A fitted model's guesses for known or invented materials (not simulated directly):

Crystal & Space group & System & Theory & Remark & Result \\
\hline
glassy lutetium strontium oxide (Sr/(Lu+Sr) = 0.04) & - & - & ML-r²SCAN+rVV10 & a learned potential made the glass & formation energy per atom -3.65 eV atom⁻¹ \\
LuSrO3 & P63cm & - & ML-r²SCAN+U and HSE06 & - & electronic dielectric constant 3.46 \\
LiYB$_4$C$_4$ & #97 & - & ML-HSE06 & - & predicted E$_g$ 0.80 eV \\
Bi$_{12}$SiO$_{20}$(100) with a Cu(111) overlayer & - & - & ML-r²SCAN+rVV10 with HSE06 band edges & this method failed a lab check & Schottky barrier height for electrons 0.96 eV \\
C15H11BrN2O3 & P-1 & - & ML-r²SCAN+rVV10 & - & conduction-band effective mass 7.7 m0 \\
In$_2$BeTe$_3$ & #44 & - & ML-r²SCAN+rVV10 & - & shear modulus G 19.0 GPa \\
Ge$_{0.09375}$Si$_{0.90625}$/Ge$_{0.15625}$Si$_{0.84375}$ heterojunction, coherently strained to (001)-oriented Si$_{0.25}$Ge$_{0.75}$ & - & - & ML-HSE06 + spin-orbit coupling & this method failed a lab check & valence band offset (Si$_{0.90625}$Ge$_{0.09375}$ relative to Si$_{0.84375}$Ge$_{0.15625}$) -0.03 eV \\
Cu(110)/monolayer ZrSe$_2$ & - & - & ML-r²SCAN+rVV10 with HSE06 band edges & this method failed a lab check & Schottky barrier height for electrons 0.24 eV \\
CdReO4Cl & C2/m & (001) surface, from the bulk band edges & ML-r2SCAN & - & ionization potential 8.60 eV \\
monolayer MoS2 on As(01-12) & - & - & ML-r²SCAN+rVV10 with HSE06 band edges & this method failed a lab check & Schottky barrier height for electrons 0.40 eV \\
glassy Si-Al-O-N (cation ratio Si:Al = 89:11, N/(N+O) = 0.69) & - & - & ML-r²SCAN+rVV10 & a learned potential made the glass & Young's modulus of elasticity 206 GPa \\
Na$_3$CsMg$_4$Al$_2$(PO$_4$)$_6$ & #5 & - & ML-r2SCAN & - & electronic dielectric constant 2.51 \\